# Neural-network predictions for known or invented materials (not first-principles results)

| crystal | space group | case | functional | remark | result |
|---|---|---|---|---|---|
| melt-quenched amorphous Si0.44Ta0.3La0.26O2.02 | - | - | ML-r2SCAN | a learned potential made the glass | estimated E_gap (incl. tail states) 4.09 eV |
| ScAl7O12 | Pc | O vacancy (V_O) | ML-r²SCAN with HSE06 band edges | further charges may be stable | (0/+) donor level above the valence band 4.09 eV |
| Th2TaGa6SiP2(221) | P-42m | - | ML-r2SCAN | - | E_vac − EF 3.97 eV |
| Hf3Si2 on AlGaN2(000-1) | - | - | ML-r2SCAN | - | areal energy density of the interface 0.10 J/m^2 |